Crystal & Symmetry & Case & Functional & Lattice thermal conductivity κ_pure of isotopically pure material [W/(m K)] \\
\hline
GaAl₄P₅ (gallium aluminum phosphide) & C222, No. 21 & at T = 300 K & ML-r2SCAN meta-GGA & 45 \\